Compound  Symmetry  Theory  Result
orthorhombic Y₂SnSiTe₆  Cmc2₁, #36  ML-HSE06  optical dielectric constant 9.3
triclinic Gd₃Sb₆Cl₂O₁₂F  P1̄, #2  ML-HSE06  optical dielectric constant 4.28
Ca4Bi2Te  I-42d  ML-HSE06  optical dielectric constant 9.5
orthorhombic Ti₂CS₃O₁₂  Pnma, #62  ML-r2SCAN  optical dielectric constant 3.63
triclinic Ca₂Ga₄Bi₂O₁₁  P1̄, #2  ML-HSE06  optical dielectric constant 3.60
triclinic Mg₂Zn₆Bi₂S₁₁  P1̄, #2  ML-r²SCAN and r²SCAN+rVV10  optical dielectric constant 6.19
tetragonal Bi₂O₂BrF  P4mm, #99  ML-r2SCAN  ion-clamped dielectric constant (r²SCAN) 5.45
rhombohedral AgYTe₂  R3̄m, #166  ML-r²SCAN and r²SCAN+rVV10  optical dielectric constant 9.9
rhombohedral CuPtF₆  R3̄, #148  ML-r²SCAN+U and HSE06  optical dielectric constant 3.07
monoclinic MoBO₃  C2/c, #15  ML-r²SCAN+U and HSE06  optical dielectric constant 4.24
monoclinic Fr₂NaInAu₂Br₁₂  Pm, #6  ML-HSE06  optical dielectric constant 3.70
tetragonal NaLi₂VS₄  I4̄2m, #121  ML-HSE06  optical dielectric constant 4.42
rhombohedral BaPt₄P₆  R3̄, #148  ML-r2SCAN  optical dielectric constant 18.0
hexagonal K₂Li₂Ga₆Te₁₉  P6₃/mmc, #194  ML-r2SCAN  ion-clamped dielectric constant (r²SCAN) 10.3
Be5Te4Se  P3m1  ML-r²SCAN and r²SCAN+rVV10  optical dielectric constant 6.58
rhombohedral Na₃Mg₄N₅O₁₀  R3m, #160  ML-HSE06  optical dielectric constant 2.51
NaLaHfO4  P4/nmm  ML-r2SCAN  optical dielectric constant 3.76
tetragonal Dy₂Hf₂O₅Se₂  I4/mmm, #139  ML-HSE06  optical dielectric constant 4.94
RbMgF3  Pm-3m  ML-r2SCAN  optical dielectric constant 2.12
rhombohedral MgSnO₃  R3m, #160  ML-r2SCAN  ion-clamped dielectric constant (r²SCAN) 3.62
cubic Li₄Hf₃O₈  P4₁32, #213  ML-r2SCAN  ion-clamped dielectric constant (r²SCAN) 3.56
CdMnO2  Pna21  ML-HSE06  optical dielectric constant 4.40
monoclinic C₆H₁₀O₅  C2, #5  ML-HSE06  optical dielectric constant 2.38
orthorhombic Na₂HfSe₃  Imm2, #44  ML-r2SCAN  ion-clamped dielectric constant (r²SCAN) 6.36
SrCaYBiTe6  P-1  ML-r2SCAN  optical dielectric constant 11.3
tetragonal Sr₅Fe₃F₁₉  I4̄c2, #120  ML-HSE06  optical dielectric constant 2.24
triclinic Y₂Zn₃Ga₆CoB₈O₂₈  P1, #1  ML-HSE06  optical dielectric constant 3.39
Pb3ZrTi2O9  Pmm2  ML-HSE06  optical dielectric constant 5.47
Pr2Si2PbSe10  P213  ML-r2SCAN  ion-clamped dielectric constant (r²SCAN) 7.73
tetragonal Li₂Pr₈Os₄I₁₃Cl₁₃  P4/nmm, #129  ML-r2SCAN  optical dielectric constant 5.20
monoclinic Na₂Th₂Ti₅O₁₅  C2, #5  ML-HSE06, on the structure from r²SCAN  high-frequency dielectric constant (HSE06) 4.64
monoclinic CaMg₂Bi₆O₁₅  C2/m, #12  ML-r²SCAN and HSE06  optical dielectric constant 5.14